Surrogate-model predictions

Q: What does estimated r2SCAN+rVV10 give for the In(101)/YPt₃(111) interface?
A: The work of separation W_sep is 2.49 J/m^2.

Task: estimate the estimated r2SCAN+rVV10 result for the TlInS₂(101̄2)/CuAlS₂(110) interface.
Answer: work of separation W_sep 0.65 J/m^2

Task: estimate the estimated r2SCAN+rVV10 result for I-4 Ni3P(100) on P63/mmc SrCuAs(10-10) (remark: this method failed a lab check: work of separation).
Answer: work of separation W_sep 2.06 J/m^2

Task: estimate the estimated r2SCAN+rVV10 result for the Ru(101̄0)/Si₂N₂O(110) interface (remark: this method failed a lab check: work of separation).
Answer: work of separation W_sep 2.2 J/m^2

Q: What does estimated r2SCAN+rVV10 give for the Ta₂GaC(0001)/YbIn(111) interface?
A: The work of separation W_sep is 3.09 J/m^2.

Q: What does estimated r2SCAN+rVV10 give for the Au(111)/ThRh₃(111) interface?
A: The work of separation W_sep is 3.17 J/m^2.

Task: estimate the estimated r2SCAN+rVV10 result for Fm-3m Rh(111) on P-6m2 ZrTe(10-11).
Answer: work of separation W_sep 3.76 J/m^2

Task: estimate the estimated r2SCAN+rVV10 result for the CaMg₂N₂(0001)/Ba₂In₂O₅(100) interface.
Answer: work of separation W_sep 1.53 J/m^2

Task: estimate the estimated r2SCAN+rVV10 result for the Cr₅B₃(001)/Nb₃Au(100) interface.
Answer: work of separation W_sep 5.38 J/m^2

Q: What does estimated r2SCAN+rVV10 give for Cu(111) in contact with TiAl-terminated Ti₃AlN(111) (remark: this method has passed no lab check, and failed one on pairs that react)?
A: The work of separation W_sep is 3.69 J/m^2.

Task: estimate the estimated r2SCAN+rVV10 result for the tetragonal BaTiO₃(100)/K₂PdCl₄(111) interface.
Answer: work of separation W_sep 0.37 J/m^2

Q: What does estimated r2SCAN+rVV10 give for Fe(110) on Pd2Si(10−11) (Fe2P structure) (remark: this method has passed no lab check, and failed one on pairs that react)?
A: The work of separation W_sep is 3.3 J/m^2.

Q: What does estimated r2SCAN+rVV10 give for the rhombohedral LaAlO₃(101̄4)/CaPtO₃(110) interface?
A: The work of separation W_sep is 3.77 J/m^2.

Task: estimate the estimated r2SCAN+rVV10 result for the Sr₃P₄(010)/GdNbO₄(010) interface.
Answer: work of separation W_sep 0.9 J/m^2

Task: estimate the estimated r2SCAN+rVV10 result for Fd-3m Ti2C(111) on Fddd TiGe2(010).
Answer: work of separation W_sep 4.12 J/m^2

Task: estimate the estimated r2SCAN+rVV10 result for the TiGa₃(112)/TaO₂(110) interface.
Answer: work of separation W_sep 1.5 J/m^2

Task: estimate the estimated r2SCAN+rVV10 result for Ti(0001) in contact with layered boron nitride-type BN(0001) (remark: this method failed its lab check).
Answer: work of separation W_sep 0.76 J/m^2

Q: What does estimated r2SCAN+rVV10 give for the SrMg(100)/Zr₃AlN(001) interface?
A: The work of separation W_sep is 2 J/m^2.

Task: estimate the estimated r2SCAN+rVV10 result for the YMg(100)/CuInS₂(110) interface (remark: this method failed a lab check: work of separation).
Answer: work of separation W_sep 2.7 J/m^2

Q: What does estimated r2SCAN+rVV10 give for the Zr₂InN(101̄0)/Mo₃Ge(100) interface?
A: The work of separation W_sep is 2.55 J/m^2.

Task: estimate the estimated r2SCAN+rVV10 result for the GeSe(001)/GaSb(110) interface.
Answer: work of separation W_sep 0.42 J/m^2

Task: estimate the estimated r2SCAN+rVV10 result for the CrB(010)/V₅Si₃(100) interface.
Answer: work of separation W_sep 5.06 J/m^2

Task: estimate the estimated r2SCAN+rVV10 result for the Au(100)/LaGa₂(0001) interface.
Answer: work of separation W_sep 2.96 J/m^2

Task: estimate the estimated r2SCAN+rVV10 result for the InN(0001)A/Sr₂NI(0001) interface.
Answer: work of separation W_sep 0.54 J/m^2

Q: What does estimated r2SCAN+rVV10 give for Pnma PtSi(011) on I4/mmm NbGa3(101)?
A: The work of separation W_sep is 2.49 J/m^2.

Q: What does estimated r2SCAN+rVV10 give for the Pd₂₀Te₇(112̄0)/RbHoSe₂(101̄4) interface (remark: this method failed a lab check: work of separation)?
A: The work of separation W_sep is 0.91 J/m^2.

Q: What does estimated r2SCAN+rVV10 give for the HfB₂(101̄1)/Mg₂Si(110) interface (remark: this method failed a lab check: work of separation)?
A: The work of separation W_sep is 2.52 J/m^2.

Task: estimate the estimated r2SCAN+rVV10 result for the bcc W(110)/GdAlO₃(001) interface (remark: this method failed a lab check: work of separation).
Answer: work of separation W_sep 2.3 J/m^2

Q: What does estimated r2SCAN+rVV10 give for the ScAl₃(110)/V₃B₂(201) interface?
A: The work of separation W_sep is 3.6 J/m^2.

Q: What does estimated r2SCAN+rVV10 give for the YGa₂(101̄1)/ZnCN₂(110) interface (remark: this method failed a lab check: work of separation)?
A: The work of separation W_sep is 0.84 J/m^2.

Q: What does estimated r2SCAN+rVV10 give for the HfIr₃(111)/BiTaO₄(010) interface (remark: this method failed a lab check: work of separation)?
A: The work of separation W_sep is 1.51 J/m^2.

Task: estimate the estimated r2SCAN+rVV10 result for the TiC(100)/HoAuSn(110) interface (remark: this method failed a lab check: work of separation).
Answer: work of separation W_sep 2 J/m^2